ML-r²SCAN+rVV10 gives amorphous Al81Ti19 oxide (remark: a learned potential made the glass) a formation energy of -3.25 eV/atom.
ML-r²SCAN with HSE06 band edges predicts that CaBi2 on c-BN (110) (remark: this method failed a lab check) has an electron injection barrier of 1.97 eV.
ML-r2SCAN predicts that La3Ba in Imm2 has an estimated E_g of 0.00 eV.
ML-r²SCAN+rVV10 predicts that the niobium carbide (100)/monolayer palladium diselenide contact has a work per unit area to rigidly separate the interface of 1.24 J m⁻².